## Bi$_{2}$O$_{2}$S(021) grown on Cu$_{2}$HgSiTe$_{4}$(001)
ML-r2SCAN+rVV10 with HSE06 band edges results
ΔE$_{v}$ (Bi$_{2}$O$_{2}$S relative to Cu$_{2}$HgSiTe$_{4}$): -1.25 eV

## CdZnS$_{2}$ (P$\bar{4}$m2), indium dopant on a cadmium site (In$_{Cd}$)
an ML model of the study of a defect (r2SCAN, against HSE06's band edges) results
remark: further charges may be stable
defect formation energy at mid-gap under the most favorable growth conditions: -0.39 eV

## Y$_{4}$Ti$_{3}$O$_{12}$ (R$\bar{3}$)
ML-r²SCAN results
static dielectric constant: 54.2

## Y$_{5}$Ag$_{4}$Zn (P4/mmm)
ML-r²SCAN results
ω$_{p}$: 4.30 eV

## amorphous Si$_{0.6}$Al$_{0.4}$S$_{0.72}$N$_{0.72}$–GaN interface
ML-r2SCAN with hybrid band edges results
remark: a learned potential made the glass; this method failed a lab check
conduction band offset (barrier for electrons): 2.26 eV

## SrIn3Ga (P-1)
ML-r²SCAN results
modulus of rigidity (G): 18.0 GPa

## Nb6OsPd (Pm-3)
ML-r²SCAN results
ω$_{p}$: 3.50 eV

## Hf2ZrC3 (P-3m1)
ML-r²SCAN results
resistivity ρ at 300 K: 14.0 μΩ cm

## RbKAgSeCl (P4/nmm)
ML-r2SCAN+rVV10 results
m$_{e}$*: 0.30 mₑ

## Y2S3 (R-3c)
ML-r²SCAN results
Tr(κ$_{L}$)/3 of the isotopically pure material at 300 K (BTE, r2SCAN functional): 6.0 W/(m·K)

## amorphous Si66Ba23K11 oxide
ML-r2SCAN with HSE06's shift results
remark: a learned potential made the glass; this method failed a lab check
estimated Tauc band gap: 6.09 eV

## amorphous Si50Ca37Sc13 oxynitride with 32% N
an ML model of a learned potential results
ρ: 3.13 g/cm³

## GaN/Mg0.1875Cd0.1875Zn0.625O on Mg0.1875Zn0.8125O(0001)
ML-HSE06 + spin-orbit coupling results
remark: this method failed a lab check
ΔE$_{v}$ (GaN relative to Mg$_{0.1875}$Cd$_{0.1875}$Zn$_{0.625}$O): 0.09 eV

## a-Te$_{0.55}$La$_{0.24}$Ti$_{0.21}$O$_{1.88}$
ML-r2SCAN+rVV10 results
remark: a learned potential made the glass
energy of formation ΔE$_{f}$: -2.19 eV per atom

## TaO$_{2}$(100) on NaErS$_{2}$(0001)
ML-r2SCAN+rVV10 results
remark: this method failed a lab check
work of interfacial separation: 0.33 J/m^2

## amorphous Hf0.9Ga0.1O1.19N0.51 on 4H-SiC
ML-r2SCAN with hybrid band edges results
remark: a learned potential made the glass; this method failed a lab check
conduction band offset (barrier for electrons): 0.18 eV